Values estimated by a neural network for materials that may not exist (not calculations).

ML-r²SCAN run on ZnCoGe (No. 58) finished: size of the spin polarisation at Fermi level = 1 %